At the ML-HSE06 with spin–orbit coupling level, the In0.1875Al0.5Ga0.3125N/AlN interface (substrate: ZnO(0001)) (remark: this method failed a lab check) shows an electron barrier from the first layer into the second of 1.3 eV.
At the ML-HSE06 with spin–orbit coupling level, the InxGa1−xAs (x = 0.0625)/GaAs1−xSbx (x = 0.625) interface (substrate: GaAs(110)) (remark: this method failed a lab check) shows an electron barrier from the first layer into the second of 0.1 eV.
According to ML-HSE06 with spin–orbit coupling, the AlxGa1−xAs (x = 0.875)/Cd0.25Mg0.75S0.75Se0.25 interface (substrate: GaAs(001)) (remark: this method failed a lab check) has an electron barrier from the first layer into the second of -0.2 eV.
According to ML-HSE06 with spin–orbit coupling, In0.5Ga0.5As/In0.125Al0.875As0.1875Sb0.8125 on In0.625Al0.375As(110) (remark: this method failed a lab check) has an electron barrier from the first layer into the second of 0.9 eV.
According to ML-HSE06 with spin–orbit coupling, the InxAl1−xP (x = 0.8125)/GaAs1−xSbx (x = 0.4375) interface (substrate: InP(110)) (remark: this method failed a lab check) has an electron barrier from the first layer into the second of -0.1 eV.
At the ML-HSE06 with spin–orbit coupling level, the In0.1875Al0.125Ga0.6875As0.75P0.25/GaAs1−xSbx (x = 0.25) interface (substrate: GaAs(001)) (remark: this method failed a lab check) shows an electron barrier from the first layer into the second of 0.0 eV.
At the ML-HSE06 with spin–orbit coupling level, the InxAl1−xAs (x = 0.5)/In0.0625Al0.875Ga0.0625As interface (substrate: InP(001)) (remark: this method failed a lab check) shows an electron barrier from the first layer into the second of 0.2 eV.
According to ML-HSE06 with spin–orbit coupling, the CdTe/In0.4375Al0.5625As0.125Sb0.875 interface (substrate: InSb(110)) (remark: this method failed a lab check) has an electron barrier from the first layer into the second of -0.2 eV.
At the ML-HSE06 with spin–orbit coupling level, the AlxGa1−xAs (x = 0.5)/InxGa1−xSb (x = 0.125) interface (substrate: GaSb(001)) (remark: this method failed a lab check) shows an electron barrier from the first layer into the second of 0.2 eV.
According to ML-HSE06 with spin–orbit coupling, the AlP/Si1−xGex (x = 0.03125) interface (substrate: GaAs(110)) (remark: this method failed a lab check) has an electron barrier from the first layer into the second of -0.1 eV.
According to ML-HSE06 with spin–orbit coupling, the GaAs1−xSbx (x = 0.1875)/AlxGa1−xP (x = 0.1875) interface (substrate: InP(001)) (remark: this method failed a lab check) has an electron barrier from the first layer into the second of 0.1 eV.
At the ML-HSE06 with spin–orbit coupling level, In0.4375Ga0.5625Sb/In0.0625Al0.9375As0.375Sb0.625 on GaSb(110) (remark: this method failed a lab check) shows an electron barrier from the first layer into the second of 0.4 eV.
According to ML-HSE06 with spin–orbit coupling, In0.25Ga0.75N/In0.375Al0.625N on In0.125Al0.875N(0001) (remark: this method failed a lab check) has an electron barrier from the first layer into the second of 0.3 eV.
According to ML-HSE06 with spin–orbit coupling, the InxGa1−xN (x = 0.0625)/In0.375Al0.5Ga0.125N interface (substrate: GaN(10−10)) (remark: this method failed a lab check) has an electron barrier from the first layer into the second of -0.3 eV.
At the ML-HSE06 with spin–orbit coupling level, Al0.375Ga0.625As0.875Sb0.125/In0.0625Al0.9375P on GaAs(110) (remark: this method failed a lab check) shows an electron barrier from the first layer into the second of -0.4 eV.
According to ML-HSE06 with spin–orbit coupling, the InxAl1−xAs (x = 0.1875)/ZnxCd1−xTe (x = 0.5625) interface (substrate: InP(001)) (remark: this method failed a lab check) has an electron barrier from the first layer into the second of 0.3 eV.
According to ML-HSE06 with spin–orbit coupling, the ZnxCd1−xTe (x = 0.1875)/GaP1−xSbx (x = 0.75) interface (substrate: GaSb(001)) (remark: this method failed a lab check) has an electron barrier from the first layer into the second of -0.3 eV.
At the ML-HSE06 with spin–orbit coupling level, the In0.1875Al0.6875Ga0.125As/ZnSe interface (substrate: GaAs(001)) (remark: this method failed a lab check) shows an electron barrier from the first layer into the second of -0.2 eV.
According to ML-HSE06 with spin–orbit coupling, the GaAs1−xSbx (x = 0.5)/CdS1−xSex (x = 0.5) interface (substrate: In0.5Al0.5As(001)) (remark: this method failed a lab check) has an electron barrier from the first layer into the second of -0.5 eV.
At the ML-HSE06 with spin–orbit coupling level, GaAs0.8125P0.1875/In0.125Al0.875As on Al0.375Ga0.625As(001) (remark: this method failed a lab check) shows an electron barrier from the first layer into the second of 0.1 eV.
According to ML-HSE06 with spin–orbit coupling, In0.25Al0.75As0.125P0.875/GaAs0.5P0.5 on GaAs(001) (remark: this method failed a lab check) has an electron barrier from the first layer into the second of 0.3 eV.
According to ML-HSE06 with spin–orbit coupling, the In0.6875Ga0.3125As0.8125P0.1875/In0.625Ga0.375As0.8125Sb0.1875 interface (substrate: GaSb(001)) (remark: this method failed a lab check) has an electron barrier from the first layer into the second of 0.0 eV.
At the ML-HSE06 with spin–orbit coupling level, GaAs0.875P0.125/In0.0625Al0.9375As0.6875P0.3125 on Ge(110) (remark: this method failed a lab check) shows an electron barrier from the first layer into the second of 0.0 eV.
According to ML-HSE06 with spin–orbit coupling, the InxGa1−xP (x = 0.3125)/AlAs1−xSbx (x = 0.25) interface (substrate: GaAs(001)) (remark: this method failed a lab check) has an electron barrier from the first layer into the second of -0.2 eV.